ML-r2SCAN with HSE06 band edges predicts that interstitial Rb in Rb3Na2In3Ga2Te10 (C2) (remark: further charges may be stable) has a (0/-) level relative to the valence band maximum of 1.85 eV. ML-r2SCAN+rVV10 gives the ZrC(110)–Ag(111) interface (remark: this method failed a lab check) a work of interfacial separation per unit area of 2.44 J/m^2. ML-r2SCAN with HSE06 band edges gives Sn substituting for In in Sr2In2O5 (Ima2) (remark: further charges may be stable) a (+/0) level relative to the valence band maximum of 2.30 eV. ML-DFT-r2SCAN gives ScTa8SiPd2 (R-3m) a G of 73 GPa.